Estimates for ideal, clean interfaces

ML-r2SCAN+rVV10 run on Pb(001) bonded to YAlO3(001) (remark: this method failed a lab check: a work of adhesion's change between two substrates) finished: interfacial cleavage energy = 0.5 J/m2
ML-r2SCAN+rVV10 run on TiSb2(110) (I4/mcm) covered by SrHg(111) (Pm-3m) finished: work of separation (WoS) = 1.7 J/m2
ML-r2SCAN+rVV10 run on I41/amd Sn(110) on Pn-3m Cu2O(110) (remark: this method failed a lab check: work of separation) finished: work of separation (WoS) = 1.6 J/m2
ML-r2SCAN+rVV10 run on P63mc GaN(10-10) on Ibam Ba2ZnAs2(110) finished: work of separation (WoS) = 0.9 J/m2
ML-r2SCAN+rVV10 run on Cmce Ga(111) on P42/mnm MgF2(100) (remark: this method failed a lab check: work of separation) finished: work of separation (WoS) = 0.3 J/m2
ML-r2SCAN+rVV10 run on BeTe(110) (F-43m) covered by Pt3Te4(0001) (R-3m) (remark: this method failed a lab check: work of separation) finished: work of separation (WoS) = 0.2 J/m2
ML-r2SCAN+rVV10 run on Sn(100) bonded to Sn-terminated Ti2SnC(0001) (remark: this method has passed no lab check, and failed one on pairs that react) finished: interfacial cleavage energy = 1.4 J/m2
ML-r2SCAN+rVV10 run on Pm-3m ScAl3(110) on P63/mmc Co(10-11) finished: work of separation (WoS) = 3.5 J/m2